Compound & Symmetry & Functional & Result \\
\hline
Al7 Ga1 In8 Li16 S32 & P1 & ML-r²SCAN+rVV10 & highest longitudinal phonon frequency at gamma 505 cm-1 \\
K$_3$Sr$_2$UO$_6$ (potassium strontium uranium oxide) & C2/m & ML-r²SCAN+U & predicted band gap with spin-orbit coupling 2.48 eV \\